Surrogate-model predictions (not first-principles results).

| formula | symmetry | system | theory | remark | result |
|---|---|---|---|---|---|
| RbH (110) (Fm-3m)/SiO2 (01-11) (P3221) heterojunction | - | - | ML-r2SCAN+rVV10 with HSE06 band edges | - | VBO (RbH − SiO2) 4.23 eV |
| tetragonal CaFe4Pt2 | P42/mnm | (001) surface plane | ML-DFT (r2SCAN) | - | surface energy per unit area 1.61 J/m2 |
| M'-type DyTaO4 | - | (110) surface plane | ML-RPBE | - | ΔE_N (RPBE) 2.71 eV |
| Im-3m Mo(110) on R-3m Pr(0001) | - | - | ML-r2SCAN+rVV10 | this method failed a lab check | separation work 3.10 J/m2 |